# Estimates from a network trained on simulations (not first-principles results)

Calculations on barium copper arsenide (Ba5CuAs3) (space group P63/mcm) (T/K = 300) with ML-r2SCAN yield a median vg (heat carriers) of 1.55 km s⁻¹.